Estimated by a model fitted to DFT

1. GaN in P63mc, interstitial S diffusion, wurtzite, charge -2: surrogate r2SCAN migration barrier 1.25 eV